Formula & Space group & Theory & Formation energy [eV/atom] \\
\hline
monoclinic C$_{2}$O$_{2}$Cl$_{4}$ & P2$_{1}$/c, no. 14 & ML-r²SCAN & -0.7 \\
KGdTe2 & R-3m & ML-r2SCAN+rVV10 & -1.6 \\